These calculated values have been blurred a little, so none is exact.

Method: approximate HSE06; property: energy to transfer the dopant from the Si0.5Ge0.5 interior to the interface; structure: Be in place of Ge or Si at the interface of Si0.5Ge0.5 on Si(001) (1.69×10¹⁴ per cm²) (remark: the alloy is an ordered stand-in); value: 0.1 eV.
In approximate r2SCAN, the energy to transfer the dopant from the GaAs interior to the interface associated with N in place of As at the interface of Al0.25Ga0.75As on GaAs(001) (1.56×10¹⁴ per cm²) is -0.3 eV.
Evaluating the energy to transfer the dopant from the Al0.25Ga0.75As interior to the interface for Al0.25Ga0.75As on (001) GaAs with Bi substitution for As at the interface (1.56×10¹⁴ per cm²) with approximate r2SCAN gives -0.04 eV.
Next is Mg_Si at the GaP/Si(001) heterointerface (0.84×10¹⁴ per cm²), where approximate r2SCAN puts the solute segregation energy ΔE_seg referenced to a bulk-like site in Si at -1.83 eV.
For N_Ge or N_Si at the Ge/Si(110) interface (1.59×10¹⁴ per cm²) (remark: another sort of site lies lower), we find the approximate r2SCAN solute segregation energy ΔE_seg referenced to a bulk-like site in Ge to be about -0.6 eV.
Based on approximate HSE06, the energy to transfer the dopant from the GaAs interior to the interface for an interstitial copper atom at the interface of Al0.25Ga0.75As grown on (001)-oriented GaAs (1.56×10¹⁴ per cm²) is estimated at -0.12 eV.
The approximate r2SCAN value of the solute segregation energy ΔE_seg referenced to a bulk-like site in Si for P replacing Ge or Si at the interface between Si0.5Ge0.5 and the Si(001) substrate (1.69×10¹⁴ per cm²) (remark: the alloy is an ordered stand-in) is about 0.0 eV.
For Mn in place of Ga or In at the interface of In0.25Ga0.75N on GaN(0001) (2.85×10¹⁴ per cm²) (remark: a nearly equal site gives another shift), the approximate r2SCAN energy to transfer the dopant from the In0.25Ga0.75N interior to the interface is about 0.1 eV.
Note on Sb in place of As at the interface of AlAs on GaAs(001) (1.56×10¹⁴ per cm²): energy to transfer the dopant from the GaAs interior to the interface with approximate HSE06 is about 0.06 eV.
At the approximate r2SCAN level, the energy to transfer the dopant from the Al0.5Ga0.5As interior to the interface for Al0.5Ga0.5As on (001) GaAs with Bi substitution for As at the interface (0.78×10¹⁴ per cm²) is -0.2 eV.
